We take the ML-estimated band gap energy of Ni6O8Ti to be 2.74 electronvolts.